# Machine-learning estimates for known or invented materials

W2Sb2O11 [R32, No. 155] by ML-DFT-r2SCAN → ΔH_f -1.84 eV atom⁻¹
a-Sn0.73Ca0.27Ox by ML-r2SCAN with HSE06's shift (remark: a learned potential made the glass; this method failed a lab check) → predicted Tauc-plot optical bandgap 2.76 eV